These calculated values have been blurred a little, so none is exact

Interstitial Mn diffusion in SrTiO3 in I4/mcm (tetragonal, charge +3, unpaired electrons: 4) was studied in approximate HSE06, where its long-range migration barrier (in all three dimensions) equals 2.06 eV.
P_i in charge state +5 in La2O3 in P-3m1 (hexagonal) was studied in approximate r2SCAN (remark: The lowest form's or the saddle's largest moves, in the smaller cell and then in HSE06, add up to over 0.8 Å, so HSE06's value is less sure), where its migration energy (within the (0 0 1) plane) equals 2.87 eV.
The Au_Al-V_Al pair in Al (fcc) was studied in approximate r2SCAN, where its long-range migration barrier (in all three dimensions) equals 0.3 eV.
Within approximate HSE06, Cu atom at an interstitial site in the +1 charge state in BAs (zinc-blende) is found to have a kinetic barrier to long-range diffusion (in all three dimensions) of 1.38 eV.
In_Zn with a neighbouring V_Zn carrying total charge -1 in wurtzite ZnO was studied in approximate r2SCAN, where its activation energy for migration (within the (0 0 1) plane) equals 0.67 eV.
Within approximate r2SCAN, migration of interstitial Hf in Sc2O3 in Ia-3 (bixbyite, charge +4) (remark: In r2SCAN another form that isn't compact lies up to 0.1 eV below the one that the barrier counts from) is found to have a long-range migration barrier (in all three dimensions) of 2.62 eV.
Interstitial Zn [+2] in YF3 in Pnma (orthorhombic) was studied in approximate r2SCAN, where its diffusion barrier (along [0 1 0]) equals 1.49 eV.
Within approximate r2SCAN, interstitial W atoms [+4] in TiO2 in I41/amd (anatase) is found to have a long-range migration barrier (in all three dimensions) of 2.45 eV.